Estimates, from a fitted model

Each compound, then its ML-estimated E_g [eV]
Al$_{0.75}$Sc$_{0.25}$F$_{3}$ | 10.18
Ba$_{5}$Al$_{6}$CdS$_{15}$ | 3.92
Ba$_{0.3}$Sr$_{0.7}$GeO$_{3}$ | 4.62
LaErRuBrO$_{4}$ | 1.49
P$_{4}$Ag$_{2}$O$_{11}$ | 4.86
Cs$_{2}$AgBiBr$_{1.4}$I$_{4.6}$ | 1.99
Ga$_{1.8}$Ti$_{0.2}$O$_{3}$ | 4.54
Ba2LuO4 | 2.31